Estimates from a network trained on simulations (not first-principles results).

Task: estimate the ML-r²SCAN result for tetragonal Ba4Ir2N (I4/mmm).
Answer: formation energy per atom -0.34 eV atom⁻¹

Task: estimate the ML-r²SCAN result for orthorhombic CsPaTeO6 (Imma).
Answer: formation energy per atom -2.40 eV atom⁻¹

Q: What does ML-r2SCAN+rVV10 give for monoclinic Cs2Au9Pt4Rh2S30 (Cm)?
A: The formation energy per atom is -0.28 eV atom⁻¹.

Q: What does ML-r²SCAN give for Nb2ZrOs2 (P4/mbm)?
A: The formation energy per atom is -0.33 eV atom⁻¹.

Task: estimate the ML-r²SCAN result for BaTaCoO6 (P-31c).
Answer: formation energy per atom -2.32 eV atom⁻¹

Q: What does ML-r²SCAN give for tetragonal Al10Zn2Ir2Pd5Au7 (I-4m2)?
A: The formation energy per atom is -0.63 eV atom⁻¹.

Task: estimate the ML-r2SCAN+rVV10 result for monoclinic In2AlAsP2 (P21/c).
Answer: formation energy per atom -0.45 eV atom⁻¹

Q: What does ML-r²SCAN give for orthorhombic NiCu5Zn2 (Pbam)?
A: The formation energy per atom is -0.08 eV atom⁻¹.

Q: What does ML-r2SCAN+rVV10 give for HfO(SO3) (Pc)?
A: The formation energy per atom is -2.51 eV atom⁻¹.

Q: What does ML-r2SCAN+U give for rhombohedral AgNiAlO3 (R3m)?
A: The formation energy per atom is -1.85 eV atom⁻¹.

Task: estimate the ML-r2SCAN+U result for triclinic Ra2Rh2MoF12 (P-1).
Answer: formation energy per atom -2.84 eV atom⁻¹

Q: What does ML-r2SCAN+rVV10 give for WMoOSe3 (P3m1)?
A: The formation energy per atom is -1.00 eV atom⁻¹.

Task: estimate the ML-r²SCAN result for monoclinic WAl2Ir (P2/m).
Answer: formation energy per atom -0.48 eV atom⁻¹

Task: estimate the ML-r2SCAN+U result for monoclinic K2NpI4Cl2 (P21).
Answer: formation energy per atom -1.67 eV atom⁻¹

Task: estimate the ML-r²SCAN result for orthorhombic Y6Rh5Au (Cmmm).
Answer: formation energy per atom -0.86 eV atom⁻¹

Task: estimate the ML-r²SCAN result for CaSiAs2S6 (P21/c).
Answer: formation energy per atom -0.77 eV atom⁻¹

Task: estimate the ML-r²SCAN result for tetragonal Sc6Zn3Pd2Rh (P4/mmm).
Answer: formation energy per atom -0.69 eV atom⁻¹

Task: estimate the ML-r2SCAN+U result for Sn2O3F (C2).
Answer: formation energy per atom -1.92 eV atom⁻¹

Q: What does ML-r²SCAN give for NaLiMgSiS4 (C2/c)?
A: The formation energy per atom is -1.30 eV atom⁻¹.

Q: What does ML-r²SCAN give for orthorhombic Ba2La6W8Sc15Sb (Pmm2)?
A: The formation energy per atom is -0.02 eV atom⁻¹.

Task: estimate the ML-r²SCAN result for trigonal Nd6Y14In2O33 (P-3c1).
Answer: formation energy per atom -3.61 eV atom⁻¹

Q: What does ML-r2SCAN+U give for orthorhombic AlSb3Pb3O9 (Cmc21)?
A: The formation energy per atom is -1.68 eV atom⁻¹.

Task: estimate the ML-r²SCAN result for rhombohedral LaMgPdGa (R3m).
Answer: formation energy per atom -0.66 eV atom⁻¹

Task: estimate the ML-r²SCAN result for cubic V8N7 (Fm-3m).
Answer: formation energy per atom -1.22 eV atom⁻¹